Output of a DFT surrogate for real and hypothetical materials (not calculations)

Calculations on Y6InAgB6Rh (space group Pmmm, orthorhombic) with ML-r²SCAN yield a free-carrier plasma frequency of 3.02 eV.

Calculations on Mo3CrNb3 (space group I4/mmm, tetragonal) with ML-r²SCAN yield a free-carrier plasma frequency of 5.86 eV.

With ML-r²SCAN, we obtain for Pt3Mg2Sb (space group R-3m, rhombohedral) a free-carrier plasma frequency of 4.94 eV.

Calculations on AlGaAu5 (space group Imma, orthorhombic) with ML-r²SCAN yield a free-carrier plasma frequency of 6.15 eV.

With ML-r²SCAN, we obtain for Li3NiTe3Pd7 (space group Imm2, orthorhombic) a free-carrier plasma frequency of 3.29 eV.

With ML-r²SCAN, we obtain for Zr3GeCN (space group P-3m1, trigonal) a free-carrier plasma frequency of 3.77 eV.

With ML-r²SCAN+rVV10, we obtain for Bi2AlY5 (space group Pbam, orthorhombic) a free-carrier plasma frequency of 1.89 eV.

With ML-r²SCAN, we obtain for Mn4Pt2LaCa (space group Amm2, orthorhombic) a free-carrier plasma frequency of 2.30 eV.

Calculations on AuPt3Ce3Sr2 (space group P-62m, hexagonal) with ML-r²SCAN yield a free-carrier plasma frequency of 2.00 eV.

Calculations on FeV6Y2Ge20 (space group C222_1, orthorhombic) with ML-r²SCAN yield a free-carrier plasma frequency of 1.88 eV.

Calculations on V3GeSb2 (space group P6/mmm, hexagonal) with ML-r²SCAN yield a free-carrier plasma frequency of 2.33 eV.

With ML-r²SCAN, we obtain for Zn10Ga2Ni10Pt3Au10 (space group P1) a free-carrier plasma frequency of 4.23 eV.

With ML-r²SCAN, we obtain for SnGaPt6 (space group P-6m2, hexagonal) a free-carrier plasma frequency of 2.97 eV.

With ML-r²SCAN, we obtain for YScPt6 (space group P4/mmm) a free-carrier plasma frequency of 4.73 eV.

With ML-r²SCAN, we obtain for Mg3Y5 (space group P4/mmm, tetragonal) a free-carrier plasma frequency of 2.40 eV.

With ML-r²SCAN, we obtain for Si2Ti4Zn3N3 (space group P3m1, trigonal) a free-carrier plasma frequency of 3.53 eV.